Compound  Symmetry  System  Theory  Remark  Ionization energy [eV]
Ag10SeSN2O8(001)  P2/m  from the bulk band edges  ML-HSE06  -  6.0
Pr3NbO4I6  P63/m  (12-30) surface, from the bulk band edges  ML-r2SCAN  4f levels left out  6.5
Ba6N3HBr2  P-3m1  (01-11) surface, from the bulk band edges  ML-HSE06  -  2.9
YCd2InTeSe5  P3  (0001) surface, from the bulk band edges  ML-r2SCAN+rVV10  -  5.8
BeSnF6(10-14)  R-3  from the bulk band edges  ML-HSE06  -  12.1
aluminum monotelluride(101)  Pnnm  from the bulk band edges  ML-HSE06  -  5.3
Ca3Lu2O6(103)  I4/mmm  from the bulk band edges  ML-HSE06  -  4.4
Ge5Te4S(100)  Imm2  from the bulk band edges  ML-r2SCAN+rVV10  -  4.4
LiBa2ReN4(001)  P2_1/m  from the bulk band edges  ML-HSE06  -  3.3
ZnGa2O4  Fd-3m  (111) surface, from the bulk band edges  ML-r2SCAN  -  5.4
Ca2YAgS4(10-1)  P2/m  from the bulk band edges  ML-r2SCAN+rVV10  -  4.6
natisite-type Na2TiGeO5(101)  -  from the bulk band edges  ML-r2SCAN  -  6.0
GaSr3PtO6(10-11)  R-3c  from the bulk band edges  ML-r2SCAN  -  3.6
SrGaO(BO3)  Ccc2  (010) face, from the bulk band edges  ML-HSE06  -  6.9
Rb2NaInF6  R-3m  (11-20) surface, from the bulk band edges  ML-r2SCAN  -  8.8
CaGeSeO6  P312  (0001) surface, from the bulk band edges  ML-r2SCAN  -  5.0
Sc4Al3In2Cu9O18(110)  Pm  from the bulk band edges  ML-r2SCAN  -  4.6
Cd2Al2As3Bi(100)  C2  from the bulk band edges  ML-r2SCAN  -  4.9
VBO4  P3121  (10-10) surface, from the bulk band edges  ML-r2SCAN  -  9.5
LaFeN2  P3121  (10-12) surface, from the bulk band edges  ML-HSE06  -  4.6
NaMgBi(110)  P4/nmm  from the bulk band edges  ML-HSE06  -  3.9
Y4Si2O7N2(011)  P2_1/c  from the bulk band edges  ML-HSE06  -  5.9
Cs6HfW3N2O19(110)  Pca2_1  from the bulk band edges  ML-r2SCAN  -  5.3
MgS6F2(001)  P-1  from the bulk band edges  ML-r2SCAN+rVV10  -  6.0